Estimates, from a fitted model

Columns: ML-estimated zero-frequency dielectric constant; ML-estimated band gap E_g [electron volts]; ML-estimated Youngs modulus [GPa]; ML-estimated enthalpy of formation [eV/atom]; ML-estimated isotropic shear modulus [GPa]
Tb2SnMgO6: 15.5, 4.85, 204, -3.19, 80
Ce3SnO8: 23.1, 2.98, 197, -3.31, 73
FeH6As2O7: 6.5, 3.01, 41.5, -1.13, 16
ScMn2TaSe6: 23.6, 0.74, 75, -1.12, 31
BaBrCl: 8.0, 6.85, 36.4, -2.83, 15
KTeO2(PO4): 7.5, 4.13, 88, -1.95, 35
MnIrO4: 15.4, 0.67, 271, -1.33, 110
Sc4Fe2Si5O18: 10.3, 3.27, 195, -3.20, 75
Ca0.4Cd0.6IBr: 8.8, 3.81, 22.8, -1.33, 9
Cd4B6O13: 7.9, 4.56, 147, -2.27, 55
Ho2Tc2O7: 19.7, 1.31, 227, -2.77, 90
Cs2Mo2ZnO8: 7.1, 4.16, 34.3, -2.13, 13
Li2TiCdO4: 15.3, 3.86, 131, -2.46, 51
NaHoV4O12 [C2/c, no. 15]: 10.3, 2.81, 80, -2.65, 30
Ca5CoS6O24 [P-3]: 6.5, 4.25, 65, -2.28, 27
Ba0.81Ca0.19ZrO3: 52, 4.92, 230, -3.68, 90
HPZnO4 [P4322]: 6.4, 6.17, 59, -2.08, 23
GdFe0.7Mn0.3O3.15: 26.5, 1.80, 206, -2.85, 80
Nd1.7Cr0.3O3: 20.1, 3.09, 164, -3.54, 64
Gd2CuSrO6: 18.3, 1.56, 151, -2.82, 60
Ba2Fe2P4O15: 10.2, 2.56, 102, -2.65, 41
Li2NiP4O12 [P4/nbm, no. 125]: 6.0, 5.39, 100, -2.39, 41
Ca4Eu3DyO10 [Cm, no. 8]: 17.1, 3.53, 152, -3.46, 59
Ba2Na3Mn2F11: 9.2, 5.83, 62, -3.37, 26